Output of a DFT surrogate (not first-principles results)

Crystal, Symmetry, Theory, E_coh (SOC) [eV per atom]
Ti2Co2ZnAgAl2, Amm2, ML-r²SCAN, 4.11
Ca6Al2Ga3Cu2Au, Fmm2, ML-r²SCAN, 3.26
LaSc4Ti2Ni7Au, P-4, ML-r²SCAN, 4.77
Hf3Sc9Tl9Ag2Te27, Fm-3m, ML-r2SCAN+rVV10, 3.69
SrCrAu2Al, I-4m2, ML-r²SCAN, 3.71
Sc21In8C12Sb7, Fm-3m, ML-r²SCAN, 5.16
ScMn2VNi12, Pm, ML-r²SCAN, 4.60
Au8Si3, R-3c, ML-r²SCAN, 3.87
CaMg7Sn2Sb14, I41/amd, ML-r²SCAN, 2.55
MnN2Au2, I4/mmm, ML-r²SCAN, 3.94
GaSn5, P3, ML-r²SCAN, 2.90
CuAg4In, P4/mmm, ML-r²SCAN, 2.95
Y4Sc2Te, I-42d, ML-r²SCAN, 4.15
Fr2OsO2F4, I4/mmm, ML-r²SCAN, 4.27
La3Ag3Cs2, Cmcm, ML-r²SCAN, 2.85
ZnAg3Ge4, C2/m, ML-r2SCAN+rVV10, 3.11
Y2Co3Sb2, R3m, ML-r²SCAN, 4.30
Eu2ZnNi2GeIr2, Pmma, ML-r²SCAN, 4.44
RhReTe4, Pmn2_1, ML-r2SCAN+rVV10, 3.94
Rb2Cu2MnTe4, C2/m, ML-r2SCAN+rVV10, 3.07
LiHf2Zn4SnIr8, P4/mmm, ML-r²SCAN, 5.14
Rb5OIF2, Immm, ML-r2SCAN+rVV10, 3.14
Sr2SnF8, Cm, ML-r²SCAN, 4.80
Mg5Te4S, I4/mmm, ML-r2SCAN+rVV10, 3.19